Estimates, from a fitted model

For each compound: ML-estimated refraction index; ML-estimated compression modulus [GPa]; ML-estimated formation enthalpy [eV per atom]; ML-estimated Debye temperature Θ_D [K]; ML-estimated highest phonon frequency [meV]
beryllium carbonate (BeCO3) is 1.63 79 -2.16 723 200
Ag2H8FeF6 [No. 225] is 1.50 31 -1.22 264 261
Si2N2Te is 2.35 67 -0.85 405 134
CoLiSrO3 is 2.11 100 -2.15 413 82.3
Co2SiO5 is 2.13 160 -1.96 569 122
Ba0.31Ca0.076F2Mg0.304Sr0.31 is 1.45 63 -4.08 356 63.4
N2H8ZnCl4 is 1.61 18 -0.80 282 316
Zr3Ca4Se14 is 3.22 46 -1.50 237 33.1
AuSCl7 is 1.95 9 -0.33 121 73.2
DySbF8 is 1.40 34 -3.09 282 89.4
RbBrCl2 is 1.69 10 -1.22 131 40.1
CuRb2H4Br4O2 is 1.71 15 -1.20 166 274
Mn2Tl2Te3O12 is 2.02 80 -1.37 296 90.8
NH4ZnCl3 is 1.62 15 -0.89 229 293
TaTlS2.99O0.01 is 3.13 34 -0.89 185 51.8
GaRbF4 is 1.43 47 -3.06 334 71.9